Properties predicted by machine learning for real and hypothetical materials (not simulated directly)

When orthorhombic perovskite GdRhO3 is calculated with ML-HSE06, the electronic dielectric constant is 6.6.
We ran ML-r2SCAN on Hf2Pd on AlP(110) and found that its interfacial energy σ is 0.5 J m⁻².
When Cs2 O12 Pu1 W3 in R-3m is calculated with ML-r²SCAN+U, the E_form is -2.5 eV/atom.
We ran ML-HSE06 + SOC on the In0.0625Al0.25Ga0.6875As/GaSb heterojunction, (001) orientation, at the in-plane lattice constant of GaAs (remark: this method failed a lab check) and found that its valence band offset (first layer relative to the second layer) is -1.3 eV.
We ran an ML model of a dielectric-dependent hybrid + SOC on β-Al0.25In0.5Ga1.25O3/β-In0.25Ga1.75O3 on β-In0.5Ga1.5O3(−201) (remark: this method failed a lab check) and found that its valence band offset (first layer relative to the second layer) is 0.2 eV.
When CuAlO2(01-12) [R-3m] covered by AlGaAs2(112) [P-4m2] [zincblende (110)] is calculated with ML-r²SCAN+rVV10 with HSE06 band edges, the valence band offset (film relative to the substrate) is 1.2 eV.
When the (001) surface of ZnGeAsP in I212121 (from the bulk band edges) is calculated with ML-HSE06, the ionization energy is 5.5 eV.
When amorphous Si68P20Ba7Na5 oxide is calculated with ML-r²SCAN+rVV10 (remark: a learned potential made the glass), the mass density is 2.5 g/cc.